Estimated by a model fitted to DFT

Q: What does ML-r2SCAN+rVV10 give for VIr3(100) [Pm-3m] on AgScSe2(10-14) [P-3m1] (remark: this method failed a lab check: work of separation)?
A: The work of separation is 2.73 J/m².

Q: What does ML-r2SCAN+rVV10 give for P63/mmc WS2(0001) on P-4m2 AlInP2(100) [zincblende (110)]?
A: The work of separation is 0.26 J/m².

Q: What does ML-r2SCAN+rVV10 give for Fm-3m Rh2P(111) on I-42d CuAlSe2(101) (remark: this method failed a lab check: work of separation)?
A: The work of separation is 1.19 J/m².

Task: estimate the ML-r2SCAN+rVV10 result for Fm-3m PbTe(100) on Pnma Ca2Si(100).
Answer: work of separation 0.89 J/m²

Q: What does ML-r2SCAN+rVV10 give for MoC(10-10) [P-6m2] on ErSb(100) [Fm-3m]?
A: The work of separation is 2.05 J/m².

Q: What does ML-r2SCAN+rVV10 give for TiSi2(111) [Fddd] on Ca2Si(001) [Pnma] (remark: this method failed a lab check: work of separation)?
A: The work of separation is 1.65 J/m².

Task: estimate the ML-r2SCAN+rVV10 result for P63/mmc Sr(0001) on C2/c YNbO4(010) (remark: this method failed a lab check: work of separation).
Answer: work of separation 0.85 J/m²

Task: estimate the ML-r2SCAN+rVV10 result for NbAu2(11-20) [P6/mmm] on TaN(11-20) [P-6m2].
Answer: work of separation 3.8 J/m²

Task: estimate the ML-r2SCAN+rVV10 result for Fd-3m YIr2(111) on R-3m Bi2Se3(0001) (remark: this method failed a lab check: work of separation).
Answer: work of separation 2.03 J/m²

Task: estimate the ML-r2SCAN+rVV10 result for Im-3m Mo(110) on I4/mmm NbGa3(001).
Answer: work of separation 4.75 J/m²

Task: estimate the ML-r2SCAN+rVV10 result for Fm-3m LaBi(100) on Fm-3m PrN(100) (remark: this method failed a lab check: work of separation).
Answer: work of separation 0.79 J/m²

Task: estimate the ML-r2SCAN+rVV10 result for Ca(111) on Ti-ended Ti2GaC(0001) (211 MAX structure) (remark: this method has passed no lab check, and failed one on pairs that react).
Answer: work of separation 2.13 J/m²

Task: estimate the ML-r2SCAN+rVV10 result for TaB2(0001) [P6/mmm] on Zn(0001) [P63/mmc].
Answer: work of separation 3.34 J/m²

Task: estimate the ML-r2SCAN+rVV10 result for ZrTe(10-11) [P-6m2] on PtSn2(110) [Fm-3m].
Answer: work of separation 1.85 J/m²

Task: estimate the ML-r2SCAN+rVV10 result for Al(110) [Fm-3m] on SnS2(0001) [P-3m1] (remark: this method failed a lab check: work of separation).
Answer: work of separation 1.45 J/m²

Task: estimate the ML-r2SCAN+rVV10 result for In(101) [I4/mmm] on WC(10-10) [P-6m2].
Answer: work of separation 1.88 J/m²

Q: What does ML-r2SCAN+rVV10 give for ErMg(110) [Pm-3m] on MgH2(110) [P42/mnm] (remark: this method failed a lab check: work of separation)?
A: The work of separation is 1.45 J/m².

Task: estimate the ML-r2SCAN+rVV10 result for P6222 NbGe2(0001) on F-43m ScNiSb(110) (remark: this method failed a lab check: work of separation).
Answer: work of separation 2.38 J/m²

Task: estimate the ML-r2SCAN+rVV10 result for YSi(010) [Cmcm] on AlInAs2(112) [P-4m2] [zincblende (110)] (remark: this method failed a lab check: work of separation).
Answer: work of separation 1.43 J/m²

Task: estimate the ML-r2SCAN+rVV10 result for P-3m1 Li2CeP2(0001) on P42/nmc ZrO2(001).
Answer: work of separation 0.85 J/m²

Task: estimate the ML-r2SCAN+rVV10 result for VC(110) (rock salt type) covered by Mo(110) (remark: this method has passed no lab check, and failed one on pairs that react).
Answer: work of separation 5.42 J/m²

Q: What does ML-r2SCAN+rVV10 give for KMgF3(100) [Pm-3m] on TmNiSb(100) [F-43m]?
A: The work of separation is 0.74 J/m².

Task: estimate the ML-r2SCAN+rVV10 result for SrMg2Bi2(0001) [P-3m1] on AgLaOS(102) [P4/nmm].
Answer: work of separation 1.04 J/m²

Task: estimate the ML-r2SCAN+rVV10 result for Pm-3m YPd3(111) on P42/mnm SnO2(101) (remark: this method failed a lab check: work of separation).
Answer: work of separation 2.31 J/m²